Estimated by a model fitted to DFT

{"formula": "InP", "sg": "F-43m", "case": "Ag migration by the interstitial mechanism, zinc-blende, charge +2", "xc": "ML-predicted r2SCAN", "long-range migration barrier [eV]": 0.65}
{"formula": "polar orthorhombic HfO2", "case": "single Na atom replacing Hf with the Ta_Hf substitutional defect as its nearest neighbour", "xc": "ML-estimated HSE06", "energy gain upon Na_Hf(-3) + Ta_Hf(-1) → Na_Hf–Ta_Hf(-4) [eV]": -0.3}
{"formula": "quartz (SiO2)", "sg": "P3221", "case": "B_Si-Si_O complex", "xc": "ML-estimated HSE06", "binding energy (positive if they attract) (B_Si(0) + Si_O(+3) → B_Si–Si_O(+3)) [eV]": 5.45}
{"formula": "4H-SiC", "sg": "P63mc", "case": "nearest-neighbor pair of Ni substituting for C and a Mg atom occupying a C site", "xc": "ML-predicted HSE06", "binding energy for Mg_C(-2) + Ni_C(0) → Mg_C–Ni_C(-2) [eV]": 0.89}
{"formula": "wurtzite ZnO", "sg": "P63mc", "case": "C on the O sublattice paired with Ag on the Zn sublattice at nearest-neighbour distance", "xc": "ML-HSE06", "remark": "shallow levels aren't counted", "E_C − ε(+1/0) [eV]": 0.9}
{"formula": "β-Ga2O3", "case": "substitutional molybdenum on the gallium sublattice paired with substitutional zinc on the gallium sublattice", "xc": "estimated HSE06", "remark": "shallow levels aren't counted", "E(+2/+1) − E_VBM [eV]": 1.75}
{"formula": "cassiterite (SnO2)", "case": "Zn_Sn substitutional defect and a single C atom replacing O on neighbouring sites", "xc": "surrogate HSE06", "complex binding energy with E_F at mid-gap [eV]": 4.84}
{"formula": "baddeleyite (ZrO2)", "case": "As_Zr-N_i complex", "xc": "surrogate HSE06", "energy released by the reaction As_Zr(+1) + N_i(-1) → As_Zr–N_i(0) [eV]": 1.17}
{"formula": "Sc2O3", "sg": "Ia-3", "case": "interstitially diffusing Fe [+2], bixbyite", "xc": "ML-estimated r2SCAN", "rate-limiting migration barrier [eV]": 1.39}
{"formula": "diamond", "case": "Ni interstitial beside Zn replacing a C atom", "xc": "ML-HSE06", "binding energy (positive if they attract) (Zn_C(0) + Ni_i(+1) → Zn_C–Ni_i(+1)) [eV]": 3.02}
{"formula": "rhombohedral LaAlO3", "case": "one Sc atom in place of a host La atom and Cd occupying one La site side by side", "xc": "estimated HSE06", "remark": "shallow levels aren't counted", "+2/+1 charge-state transition energy above the VBM [eV]": 0.2}
{"formula": "β-Si3N4", "sg": "P63/m", "case": "extra, interstitial manganese atom beside substitutional germanium on the silicon sublattice", "xc": "ML-HSE06", "energy lowering upon pairing, Ge_Si(0) + Mn_i(0) → Ge_Si–Mn_i(0) [eV]": 0.33}